Estimated by a model fitted to DFT

We ran ML-predicted HSE06 on W on Si's site next to a vacancy of Si in orthorhombic Si2N2O and found that its complex binding energy, W_Si(0) + v_Si(-2) → W_Si–v_Si(-2) is 2.71 eV.